Predictions of a model fitted to DFT for materials that may not exist (not first-principles results):

| Crystal | Symmetry | Theory | ΔEf [eV per atom] |
|---|---|---|---|
| V4Ru4Rh5 | I4/m | ML-r2SCAN | -0.27 |